Rough figures, taken from calculations and perturbed at random.

We consider the (Va$_{O}$–Va$_{O}$) defect complex in anatase TiO$_2$ (I4$_1$/amd, No. 141), for which the approximate HSE06 association energy (positive means attraction) for Fermi level at the host's own trapped hole's level is about -0.1 eV.
In the approximate HSE06 description of the (N$_{Si}$–N$_{i}$) defect complex in diamond cubic Si (Fd$\bar{3}$m, No. 227), the association energy (positive means attraction) for neutral defects is 2.2 eV.
The approximate r2SCAN data give the unrelaxed W$_{sep}$ for Pd on amorphous SiO2 (remark: a learned potential made the glass) as about 0.16 J/m^2.
At the approximate r2SCAN with HSE06 band edges level, the p-type Schottky barrier height for the CoSi$_2$/AlSb(110) interface (remark: this method failed a lab check: a barrier's change between two contacts on one III–V crystal; this method failed a lab check: a barrier's change between two nitrides or other such compounds on Si or Ge) is about 0.8 eV.
For reference, the approximate r2SCAN metastable trap level E$_t$ − E$_v$ (+/2+) for the (S$_{O}$–Zr$_{Ga}$) defect complex in monoclinic Ga$_2$O$_3$ is about -0.08 eV.
Going by approximate HSE06, the association energy (positive means attraction) for Fermi level at the valence band maximum for the (Va$_{O}$–H$_{i}$) defect complex in rutile GeO$_2$ should be -0.5 eV.
For a system consisting of substitutional Zn on the Al, Ga or In site at the In$_{0.5}$Al$_{0.5}$P/In$_{0.5}$Ga$_{0.5}$P(001) heterointerface (1.55 × 10¹⁴ atoms per square centimeter), the approximate HSE06 interfacial segregation energy relative to bulk In$_{0.5}$Ga$_{0.5}$P is about 0.09 eV.
